tetragonal ZnP2 (001)/orthorhombic MoO3 (100) interface
functional: ML-r²SCAN+rVV10 with HSE06 band edges
band offset VBM(ZnP2) − VBM(MoO3): 2.30 eV

PtSi on CdZnTe2(001)
functional: ML-r2SCAN
areal energy density of the interface: 0.75 J/m2

BL InGeSe3
functional: ML-r²SCAN+rVV10
remark: this method failed a lab check
interfacial work of separation: 0.256 J/m2

amorphous zinc gallium titanium oxide (Ga/(Zn+Ga+Ti) = 0.46, Ti/(Zn+Ga+Ti) = 0.05)
functional: ML-r2SCAN
remark: a learned potential made the glass
dielectric constant κ (static): 12.6

Rb2PbP4O12 (No. 82)
functional: ML-r2SCAN
static ε_r: 9.8

Na2Zn(PO4)(OH) (No. 114)
functional: ML-HSE06
estimated band gap: 5.62 eV

AgSbTeSe(210) surface (No. 8)
functional: ML-PBEsol
workfunction: 4.73 eV

Ba0.5Pb0.5TiO3/AgSbO3 heterojunction on a (001) LaInO3 substrate
functional: an ML model of a dielectric-dependent hybrid + SOC
remark: this method failed a lab check
band offset VBM(Ba0.5Pb0.5TiO3) − VBM(AgSbO3): 0.13 eV

TaN (110)/PtS2 monolayer
functional: ML-r²SCAN+rVV10 with HSE06 band edges
remark: this method failed a lab check
φ_Bn: 1.61 eV

Mn4GaAg (P-1), Ag and Ga on each other's sites, charge: 0
functional: ML-r2SCAN
defect formation energy E_form of a closely spaced antisite pair: 0.07 eV

Zn(0001) on CaCO3(10−14) (calcite structure)
functional: ML-r²SCAN+rVV10 with HSE06 band edges
φ_Bn: 3.49 eV

Fm-3m Ir(111) on I4/mmm Rb2CaH4(001)
functional: ML-r²SCAN+rVV10 with HSE06 band edges
remark: this method failed a lab check
φ_Bn: 0.89 eV

Sn5Zn3 (No. 193), Zn–Sn exchange defect, charge: 0
functional: ML-r²SCAN+rVV10
defect formation energy E_form of a closely spaced antisite pair: 0.39 eV

NaSbO3 (Pnna)
functional: ML-HSE06
remark: without LO-TO splitting
highest phonon wavenumber at q = 0 (without LO–TO splitting): 819 cm^-1

a-S-Ge-Sn (29 at.% Ge and 22 at.% Sn, balance S)
functional: ML-r²SCAN+rVV10
remark: a learned potential made the glass
modulus of elasticity in tension: 31.6 GPa

K6OSe2 (No. 164)
functional: ML-r²SCAN+rVV10
remark: without LO-TO splitting
highest phonon wavenumber at q = 0 (without LO–TO splitting): 292 cm^-1